Estimates for ideal, clean interfaces

- cubic LaPt2(110)/cubic Nb3Sn(110) interface: ML-r2SCAN+rVV10 work per unit area to separate the interface into two free surfaces 3.67 J m-2
- orthorhombic Cr3C2(100)/cubic CdS(110) interface: ML-r2SCAN+rVV10 (remark: this method failed a lab check: work of separation) work per unit area to separate the interface into two free surfaces 2.1 J m-2
- Pm-3m HoMg(100) on Fm-3m YH2(111): ML-r2SCAN+rVV10 work per unit area to separate the interface into two free surfaces 1.52 J m-2
- Sn(100) on top of NaTaO3(120): ML-r2SCAN+rVV10 (remark: this method failed a lab check: a work of adhesion's change between two substrates) reversible work per unit area to separate the interface into two free surfaces 0.45 J m-2
- P4/mmm NbIr(101) on I-4 Ni3P(101): ML-r2SCAN+rVV10 work per unit area to separate the interface into two free surfaces 4.05 J m-2
- tetragonal Nb3Si2(110)/orthorhombic Ni2Ge(100) interface: ML-r2SCAN+rVV10 work per unit area to separate the interface into two free surfaces 3.76 J m-2
- Cmce Ga(001) on Im-3m Li(111): ML-r2SCAN+rVV10 work per unit area to separate the interface into two free surfaces 2.13 J m-2
- trigonal ZrS2(0001)/cubic Na2Se(111) interface: ML-r2SCAN+rVV10 work per unit area to separate the interface into two free surfaces 0.3 J m-2
- tetragonal Mo2B(001)/cubic Cu3Au(100) interface: ML-r2SCAN+rVV10 work per unit area to separate the interface into two free surfaces 4.51 J m-2
- P6/mmm HfB2(0001) on Fm-3m HoS(100): ML-r2SCAN+rVV10 work per unit area to separate the interface into two free surfaces 2.36 J m-2
- Pm-3m TmAu(111) on I4/mcm SrS2(001): ML-r2SCAN+rVV10 (remark: this method failed a lab check: work of separation) work per unit area to separate the interface into two free surfaces 2.53 J m-2
- Fm-3m Ag(100) on P21/c SrBiO3(010): ML-r2SCAN+rVV10 (remark: this method failed a lab check: work of separation) work per unit area to separate the interface into two free surfaces 1.4 J m-2